# Values estimated by a neural network for possibly hypothetical materials (not simulated directly)

Calculations on tetragonal Co3Se2 (space group I4/mmm, no. 139) with ML-DFT (r2SCAN) yield a resistivity at 300 K of 33 μΩ cm. With ML-DFT (PBEsol), we obtain for monoclinic C2Nb4PSb (space group Pc, no. 7) a resistivity at 300 K of 31 μΩ cm. Calculations on hexagonal AlP8Rh12Si (space group P-6m2, no. 187) with ML-DFT (r2SCAN) yield a resistivity at 300 K of 68 μΩ cm. Calculations on tetragonal Bi2FeW (space group P4/nmm, no. 129) with ML-DFT (PBEsol) yield a resistivity at 300 K of 42 μΩ cm.